Bi3Y4S (R-3m); ML-r²SCAN+rVV10, from the Fermi surface; ⟨ħω_p⟩: 2.90 eV